A fitted model's guesses for possibly hypothetical materials (not simulated directly).

crystal & space group & case & method & remark & result \\
\hline
triclinic K3Ta4O12 & P1 & - & ML-r²SCAN & - & predicted band gap 0.56 eV \\
monoclinic LaPrICl5 & Pm & - & ML-r2SCAN+rVV10 & - & mean electron effective mass 18.0 m_e \\
Si0.46875Ge0.53125/Si0.75Ge0.25, pseudomorphic on Si0.6875Ge0.3125(001) & - & - & ML-HSE06 + spin-orbit coupling & this method failed a lab check & electron barrier from the first layer into the second -0.18 eV \\
SrS (100) [Fm-3m]/CsGeI3 (11-20) [R3m] heterojunction, fit 2 & - & - & ML-r2SCAN+rVV10 with HSE06 band edges & - & valence offset (film less substrate) 0.11 eV \\
triclinic C22H29BO4 & P1 & - & ML-r2SCAN+rVV10 & - & hole mass 12.5 m_e \\
tetragonal Ba2ZnN2 & I4/mmm & Li-on-Zn substitution & ML-HSE & further charges may be stable & transition level above valence band (0/-1) 0.22 eV \\
amorphous As–Te (28 at.% As and 72 at.% Te) & - & - & ML-r2SCAN+D3 & a learned potential made the glass & formation energy 0.12 eV/atom \\
monoclinic KNaAu2O4 & C2/m & - & ML-r2SCAN and PBEsol+U & - & static dielectric constant 8.2 \\
V3Sn contact to In2AsP (110) & - & - & ML-r²SCAN & - & interface energy 0.47 J/m² \\
(210)-oriented orthorhombic HfRhTe surface & Pnma & - & ML-RPBE & - & adsorption energy of CO by RPBE -1.24 eV \\
amorphous SiO2/HfO2 stack with an oxide layer whose cations are 50% lithium and 50% titanium & - & - & ML-r²SCAN & a learned potential made the glass; this method failed a lab check; the HfO2 is largely crystalline & threshold shift -0.628 V \\
MnS2 & Pnnm & - & ML-G0W0 with spin-orbit coupling & - & predicted band gap 0.82 eV \\
trigonal InSiTe3 & P-31m & In and Si on each other's sites, charge: 0 & ML-r2SCAN+rVV10 & - & energy to exchange two nearby atoms 2.01 eV \\
C18H13NO2 & P-1 & (01-1) surface & ML-r2SCAN+rVV10 & - & surface energy 0.12 J/m2 \\
Nb3Au2 contact to Ge (110) & - & - & ML-r²SCAN & - & interface energy 0.54 J/m² \\
orthorhombic BiHf7Zr8O32 & Cmm2 & - & ML-HSE & - & electronic permittivity 4.63 \\